# Machine-learning estimates

At the ML-r2SCAN+rVV10 level, a neutral Bi vacancy in Mn2BiTe (P-6m2) (Bi-rich) shows a ΔE$_f$ of 1.5 eV.
At the ML-r²SCAN level, Ba$_2$BiInO$_6$ (P2$_1$/c, monoclinic) shows an effective mass (holes) of 1.9 m₀.